tetragonal CaAg₂S₂ (space group I4₁/amd, no. 141); ML-r²SCAN; hole mass 0.84 m_e